Estimated by a model fitted to DFT

According to ML-estimated r²SCAN+rVV10, monoclinic AlGa3N4 (010) [wurtzite (11-20)] grown on rhombohedral MgTiO3 (01-12) has a work of separation W_sep of 2.77 J m-2.
At the ML-estimated r²SCAN+rVV10 level, cubic Sr3SnO (100) grown on β-TeO3 (01-12) (remark: this method failed a lab check: work of separation) shows a work of separation W_sep of 5.23 J m-2.